# A fitted model's guesses for known or invented materials (not simulated directly)

* interface of CaZr0.25Hf0.75O3 with CaSnO3 on Ba0.5Pb0.5TiO3(001): an ML model of a dielectric-dependent hybrid with spin–orbit coupling (remark: this method failed a lab check) conduction-band offset (CaSnO3 minus CaZr0.25Hf0.75O3) -1.96 eV
* interface of CaSnO3 with LaAl0.5In0.5O3 on KTaO3(001): an ML model of a dielectric-dependent hybrid with spin–orbit coupling (remark: this method failed a lab check) conduction-band offset (LaAl0.5In0.5O3 minus CaSnO3) 2.11 eV
* interface of LaInO3 with Sr0.5Pb0.5HfO3 on Ba0.5Pb0.5TiO3(001): an ML model of a dielectric-dependent hybrid with spin–orbit coupling (remark: this method failed a lab check) conduction-band offset (Sr0.5Pb0.5HfO3 minus LaInO3) -0.48 eV
* interface of Ba0.5Ca0.5GeO3 with BiGa0.5In0.5O3 on NdScO3(001): an ML model of a dielectric-dependent hybrid with spin–orbit coupling (remark: this method failed a lab check) conduction-band offset (BiGa0.5In0.5O3 minus Ba0.5Ca0.5GeO3) 2.30 eV
* KTa0.5Nb0.5O3/BaTiO3 on CaZrO3(001): an ML model of a dielectric-dependent hybrid with spin–orbit coupling (remark: this method failed a lab check) conduction-band offset (BaTiO3 minus KTa0.5Nb0.5O3) 0.14 eV
* PbHf0.25Ge0.75O3/PbSnO3 on SrTiO3(001): an ML model of a dielectric-dependent hybrid with spin–orbit coupling (remark: this method failed a lab check) conduction-band offset (PbSnO3 minus PbHf0.25Ge0.75O3) -0.10 eV
* interface of β-AlIn0.5Ga0.5O3 with β-In0.5Ga1.5O3 on β-Ga2O3(010): an ML model of a dielectric-dependent hybrid with spin–orbit coupling (remark: this method failed a lab check) conduction-band offset (β-In0.5Ga1.5O3 minus β-AlIn0.5Ga0.5O3) -0.54 eV
* BaZrO3/PbSnO3 on LaLuO3(001): an ML model of a dielectric-dependent hybrid with spin–orbit coupling (remark: this method failed a lab check) conduction-band offset (PbSnO3 minus BaZrO3) -1.61 eV
* interface of β-Al1.5In0.5O3 with β-Al0.25In0.25Ga1.5O3 on β-In0.25Ga1.75O3(001): an ML model of a dielectric-dependent hybrid with spin–orbit coupling (remark: this method failed a lab check) conduction-band offset (β-Al0.25In0.25Ga1.5O3 minus β-Al1.5In0.5O3) -0.79 eV
* interface of KTa0.5Sb0.5O3 with Ba0.5Ca0.5SnO3 on NdScO3(001): an ML model of a dielectric-dependent hybrid with spin–orbit coupling (remark: this method failed a lab check) conduction-band offset (Ba0.5Ca0.5SnO3 minus KTa0.5Sb0.5O3) -0.89 eV
* interface of La0.5Y0.5Al0.25Ga0.75O3 with NaSbO3 on LaGaO3(001): an ML model of a dielectric-dependent hybrid with spin–orbit coupling (remark: this method failed a lab check) conduction-band offset (NaSbO3 minus La0.5Y0.5Al0.25Ga0.75O3) -3.53 eV
* interface of Ca0.5Pb0.5Zr0.75Ti0.25O3 with PbSn0.25Ti0.75O3 on SrZrO3(001): an ML model of a dielectric-dependent hybrid with spin–orbit coupling (remark: this method failed a lab check) conduction-band offset (PbSn0.25Ti0.75O3 minus Ca0.5Pb0.5Zr0.75Ti0.25O3) -0.93 eV
* interface of Sr0.5Pb0.5SnO3 with Sr0.5Pb0.5SnO3 on LaScO3(001): an ML model of a dielectric-dependent hybrid with spin–orbit coupling (remark: this method failed a lab check) conduction-band offset (second layer minus the first layer) -0.02 eV
* β-Al1.5In0.5O3/β-Al1.25In0.25Ga0.5O3 on β-Al0.25Ga1.75O3(010): an ML model of a dielectric-dependent hybrid with spin–orbit coupling (remark: this method failed a lab check) conduction-band offset (β-Al1.25In0.25Ga0.5O3 minus β-Al1.5In0.5O3) -0.05 eV
* interface of β-AlIn0.25Ga0.75O3 with β-Al0.5In0.5GaO3 on β-Al0.5Ga1.5O3(−201): an ML model of a dielectric-dependent hybrid with spin–orbit coupling (remark: this method failed a lab check) conduction-band offset (β-Al0.5In0.5GaO3 minus β-AlIn0.25Ga0.75O3) -0.57 eV
* interface of β-Ga2O3 with β-Al0.25In0.5Ga1.25O3 on β-Al0.5Ga1.5O3(001): an ML model of a dielectric-dependent hybrid with spin–orbit coupling (remark: this method failed a lab check) conduction-band offset (β-Al0.25In0.5Ga1.25O3 minus β-Ga2O3) -0.25 eV